# Machine-learning estimates for materials that may not exist

Crystal, Symmetry, Case, Method, Surface energy [J/m²]
Rb2Li5Er2TlTcCl18, P-1, (010) surface, ML-r2SCAN+rVV10, 0.22
Ca₃N(101) surface, "Pnma, orthorhombic", -, ML-DFT (LDA), 0.58
MgZnSe₂(103) surface, "I4̄2d, tetragonal", -, ML-r2SCAN+rVV10, 0.73
Mg₄CuGa(101̄2) surface, "P3, trigonal", -, ML-DFT-r2SCAN, 0.85